Q: What does ML-r2SCAN+rVV10 give for the CaIn₂P₂(022̄1) surface (space group R3̄m) (from the bulk band edges)?
A: The ionization energy is 3.34 eV.

Q: What does ML-r2SCAN give for In₃Ga₂Bi (space group Pn3̄m) (remark: without LO-TO splitting)?
A: The highest zone-center phonon is 157 cm⁻¹.

Task: estimate the ML-r2SCAN+rVV10 result for Ga₂AsP(001) (P4̄m2) [zincblende (100)] with a Bi₂TeO₅(100) (Aem2) overlayer (remark: this method failed a lab check).
Answer: work of separation 0.64 J/m²

Q: What does ML-r2SCAN+rVV10 with HSE06 band edges give for a SrTiO₃(110) (Pm3̄m)/BP(100) (F4̄3m) junction?
A: The valence offset (film less substrate) is -2.70 eV.